Machine-learning estimates for known or invented materials.

crystal; method; remark; valence band offset E_v(In₀.₇₅Al₀.₂₅As) − E_v(In₀.₅₆₂₅Al₀.₄₃₇₅As₀.₈₇₅Sb₀.₁₂₅) [eV]
interface of In₀.₇₅Al₀.₂₅As with In₀.₅₆₂₅Al₀.₄₃₇₅As₀.₈₇₅Sb₀.₁₂₅, pseudomorphic on GaSb(001); ML-HSE06 + SOC; this method failed a lab check; -0.1